# Values estimated by a neural network for materials that may not exist (not calculations)

ML-HSE06+SOC run on In0.125Al0.6875Ga0.1875As/Si0.84375Ge0.15625 on Si(001) (remark: this method failed a lab check) finished: valence band offset Ev(In0.125Al0.6875Ga0.1875As) − Ev(Si0.84375Ge0.15625) = 0.02 eV
ML-HSE06+SOC run on InGaAs (In fraction 0.4375)/InGaAs (In fraction 0.5) interface, strained to GaAs (001) (remark: this method failed a lab check) finished: valence band offset Ev(In0.4375Ga0.5625As) − Ev(In0.5Ga0.5As) = -0.02 eV
ML-HSE06+SOC run on AlGaN (Al fraction 0.4375)/In0.1875Al0.375Ga0.4375N interface, strained to In0.125Ga0.875N (10−10) (remark: this method failed a lab check) finished: valence band offset Ev(Al0.4375Ga0.5625N) − Ev(In0.1875Al0.375Ga0.4375N) = -0.09 eV
ML-HSE06+SOC run on In0.25Ga0.75As0.0625P0.9375/Si0.46875Ge0.4375Sn0.09375 interface, strained to GaAs (001) (remark: this method failed a lab check) finished: valence band offset Ev(In0.25Ga0.75As0.0625P0.9375) − Ev(Si0.46875Ge0.4375Sn0.09375) = -0.63 eV
ML-HSE06+SOC run on InAlN (In fraction 0.1875)/AlGaN (Al fraction 0.4375) interface, strained to GaN (0001) (remark: this method failed a lab check) finished: valence band offset Ev(In0.1875Al0.8125N) − Ev(Al0.4375Ga0.5625N) = -0.03 eV
ML-HSE06+SOC run on GaAsP (P fraction 0.625)/AlAs interface, strained to Al0.625Ga0.375As (001) (remark: this method failed a lab check) finished: valence band offset Ev(GaAs0.375P0.625) − Ev(AlAs) = 0.43 eV
ML-HSE06+SOC run on Al0.75Ga0.25As0.8125P0.1875/GaAs interface, strained to GaAs (110) (remark: this method failed a lab check) finished: valence band offset Ev(Al0.75Ga0.25As0.8125P0.1875) − Ev(GaAs) = -0.51 eV
ML-HSE06+SOC run on ZnCdSe (Zn fraction 0.4375)/Zn0.3125Cd0.1875Mg0.5Se0.75Te0.25 interface, strained to GaSb (001) (remark: this method failed a lab check) finished: valence band offset Ev(Zn0.4375Cd0.5625Se) − Ev(Zn0.3125Cd0.1875Mg0.5Se0.75Te0.25) = 0.04 eV
ML-HSE06+SOC run on In0.8125Ga0.1875As0.8125Sb0.1875/AlAs interface, strained to InAs (001) (remark: this method failed a lab check) finished: valence band offset Ev(In0.8125Ga0.1875As0.8125Sb0.1875) − Ev(AlAs) = 0.39 eV
ML-HSE06+SOC run on GaAs0.75P0.25/In0.5Al0.5As0.625P0.375 on GaAs0.875P0.125(001) (remark: this method failed a lab check) finished: valence band offset Ev(GaAs0.75P0.25) − Ev(In0.5Al0.5As0.625P0.375) = 0.19 eV
ML-HSE06+SOC run on AlGaN (Al fraction 0.6875)/InAlN (In fraction 0.0625) interface, strained to GaN (0001) (remark: this method failed a lab check) finished: valence band offset Ev(Al0.6875Ga0.3125N) − Ev(In0.0625Al0.9375N) = 0.14 eV
ML-HSE06+SOC run on ZnSe0.3125Te0.6875/In0.4375Ga0.5625As on InP(001) (remark: this method failed a lab check) finished: valence band offset Ev(ZnSe0.3125Te0.6875) − Ev(In0.4375Ga0.5625As) = -0.18 eV